Output of a DFT surrogate

In4Tl2CuRbCs in #107 was studied in ML-r2SCAN+rVV10, where its Young modulus equals 33 GPa.
Zr4LaS8 in #166 was studied in ML-DFT (r2SCAN), where its real permittivity ε′ at 633 nm equals 6.
MgHgTe2 in #122 was studied in ML-HSE06+D3, where its density equals 6.1 g/cm^3.
Within ML-r2SCAN+U and HSE06, GaRbCaF6 in #149 is found to have a highest figure of merit for piezoelectric energy harvesting of 0.2 GPa.
Within ML-DFT (r2SCAN), KS2AtO8 in C2/m is found to have an energy separation between the two highest valence bands of 0.41 eV.
Within ML-DFT (r2SCAN), ZrSc3N in #156 is found to have a DOS at the Fermi level of 0.6 per eV per atom.
Within ML-DFT (r2SCAN), SrYAgSe2S in Cmcm is found to have a dE_g/dP of -35 meV/GPa.
AlSc7 in #187 was studied in ML-DFT (r2SCAN) (remark: probably metallic, and in good metals electrons carry most of the heat), where its theoretical minimum κL equals 0.9 W m-1 K-1.
ThYAsTe2 in #11 was studied in ML-r2SCAN+rVV10, where its DOS effective mass md* of the conduction band equals 0.7 mₑ.
Cu2Fe3 in #62 was studied in ML-DFT (r2SCAN), where its energy of the lowest non-ferromagnetic order relative to the ferromagnetic state equals 35 meV per magnetic atom.
Within ML-r2SCAN+rVV10, Fm-3m LiCl(100) on top of Fm-3m ZrN(100) is found to have a shortest nearest-neighbour distance across the interface of 2.2 Å.
Cd2Ge2AsP3 in #5 was studied in ML-DFT (r2SCAN), where its dE_g/dP equals 88 meV/GPa.